{"compound": "HfRu", "space_group": "Pm-3m", "method": "ML-r2SCAN", "ρ·λ [×10⁻¹⁶ Ω m²]": 24.1}